To the reader: each result here is what a machine-learned model estimates the named functional would give, not a calculation or measurement. Some random noise has been added.

The table lists the ML-HSE06 pair binding energy (energy of the isolated neutral defects minus that of the neutral pair) for a single C atom replacing Ge and one Zn atom in an interstitial position in adjacent positions in the Ge (Fd-3m) lattice as about 0.28 eV.
Going by ML-HSE06, the binding energy (cost of moving the two defects far apart, all species neutral) for the 1NN complex of a single Sb atom replacing Si with Zr at an interstitial site in SiGe, ordered as zinc blende (the real alloy is random) should be 0.3 eV.
With the ML-HSE06 functional, the defect-pair binding energy (all species neutral, positive for attraction) for the 1NN complex of the Te-on-Ge substitution with one W atom in place of a host Ge atom in Ge works out to 1.68 eV.
Note that the ML-HSE06 defect binding energy (pair and separate parts all uncharged, positive means bound) for the first-neighbour pair formed by a single In atom replacing Si and an interstitial Ta atom in silicon is about 1.54 eV.
For the binding energy (energy released when two neutral defects form a neutral pair) of the nearest-neighbour pair of the Sr-on-Si substitution and a single Cr interstitial in SiGe, ML-HSE06 yields 2.12 eV.
With the ML-HSE06 functional, the binding energy (cost of moving the two defects far apart, all species neutral) for a single Se atom replacing Ge immediately neighbouring Cr substituting for Ge in SiGe, ordered as zinc blende (the real alloy is random) works out to 1.4 eV.
The ML-HSE06 value of the pair binding energy for one S atom in an interstitial position with Mg substituting for Si as its nearest neighbour in SiGe, ordered as zinc blende (the real alloy is random) (remark: all defects neutral) is 1.57 eV.
In the ML-HSE06 description of the Ga_Si substitutional defect paired with the Br-on-Si substitution at nearest-neighbour distance in silicon, the neutral-pair binding energy is 2.6 eV.
With ML-HSE06, the sequential binding energy (energy with which the preformed neutral cluster holds one further neutral interstitial) for the vacancy-centred Mg4V cluster in silicon after capturing a single F interstitial is 4.7 eV.
Checked the ML-HSE06 pair dissociation energy (energy needed to split the neutral pair into isolated neutral defects) for a single Pt interstitial and substitutional Zn on neighbouring sites in Ge and got about 1.22 eV.
